Estimates, from a fitted model

Table. ML-estimated volume per atom [Å³].
scandium iodide (ScI3): 38
Li3Co4Br2Cl9: 22
Pd6Ni2InNb2Nd: 16.0
HfP16 [Cmcm, No. 63]: 20
NaSi2BiSe6: 26
Rh7Bi6Sr4: 23
ErBa2SbS6: 26
Na2MnF5 [C2/c]: 13.0
Li4Na2Si6O15: 11.7
CuCaS2: 19.7
RuInO4: 11.5
Sn2Cs6Se7: 41
SmCd3As3: 25
C2Br5Sb3N4SF4: 23
Al9Ir0.12Rh1.88 [P21/c, No. 14]: 16.1
PbFe [P6/mmm, No. 191]: 19.9
KCsBr3: 40
NiDyAsO: 15.3
Nb2As: 16.8
Pd2AlNbO6 [R3, No. 146]: 10.9
BH4IO4Zn: 12.6
KCr4.5Sc0.5S8: 18.6
C4NaNiO4Rb: 15.4
Sc11Ba3 [Immm, No. 71]: 31
KNa6VO6: 14.2
SnTl5Ge3SbS12: 26
MgCeCsSe3: 33
GdF2 [Fm-3m, No. 225]: 15.0
NaVH3YP1.9As0.1O10: 10.5
Na4S2TeC4O16: 13.0
KHoCs2OF4: 21
SnAsPd: 19.5